Output of a DFT surrogate for possibly hypothetical materials (not first-principles results).

Formula, Space group, System, Method, Work function Φ [eV]
CaGdMg2, Fm-3m, (110) surface, ML-r2SCAN, 3.33
ZrW3N6(0001) slab, "P63/mcm, No. 193", -, ML-r2SCAN, 4.78
BiVS(210) slab, "P213, No. 198", -, ML-r2SCAN, 4.43
Cs6Na3Cl2(201) slab, "P4/mbm, No. 127", -, ML-r2SCAN+rVV10, 1.90